TaNbO4 in C2/m, (001) surface by an ML model of the study of adsorption in HSE06 (starting from r²SCAN's structures) -> O adsorption energy (HSE06) -0.2 eV
NbV2GeAs4 in C2/m, (100) surface by an ML model of the study of adsorption in HSE06 (starting from r²SCAN's structures) -> O adsorption energy (HSE06) -0.1 eV
CrGaVS$_{4}$ (11-1) surface in Cm by ML-RPBE -> H adsorption energy (RPBE) 0.2 eV
SiRbSe$_{2}$ (0001) surface in P-6m2 by ML-DFT (r2SCAN) -> adsorption energy E$_{ads}$ of H at the r2SCAN level 1.2 eV
MnPd$_{12}$Bi$_{3}$ (116) surface in P4/mmm by an ML model of the study of adsorption in HSE06 (starting from r²SCAN's structures) -> F adsorption energy (HSE06) -0.1 eV
Y3Co2Si7 in Cmmm, (001) surface by ML-DFT (r2SCAN) -> adsorption energy of NH$_{3}$ calculated with the r²SCAN functional -1.1 eV
Zr$_{3}$ScN$_{4}$ (100) surface in Pm-3m by ML-DFT (r2SCAN) -> adsorption energy E$_{ads}$ of H at the r2SCAN level -0.3 eV
ZnInSbTe (0001) surface in P3m1 by ML-RPBE -> H adsorption energy (RPBE) 1.2 eV